| Formula | Space group | Method | Reflectance (633 nm) [%] |
|---|---|---|---|
| Y5Mg8SiPt8 | Pm-3m | ML-r2SCAN meta-GGA | 64 |